HfTiAlB6 (space group P-6m2) by ML-r2SCAN -> lowest plasma frequency 3.8 eV
TmPtSn (space group P-62m) by ML-r2SCAN -> lowest plasma frequency 2.4 eV
KTi3Ag2 (space group P6/mmm) by ML-r2SCAN -> lowest plasma frequency 1.6 eV
Rh3Au2Al2 (space group C2/m) by ML-r2SCAN -> lowest plasma frequency 3.6 eV
SrIr2GeSi (space group I4mm) by ML-r2SCAN -> lowest plasma frequency 3.7 eV
Sr4Y5Np2Si2Pt4 (space group I4/mmm) by ML-r2SCAN -> lowest plasma frequency 0.9 eV
La6Ge3TeS2 (space group Pc) by ML-r2SCAN+rVV10 -> lowest plasma frequency 0.9 eV
La4CoAg3 (space group P4/mmm) by ML-r2SCAN -> lowest plasma frequency 3.0 eV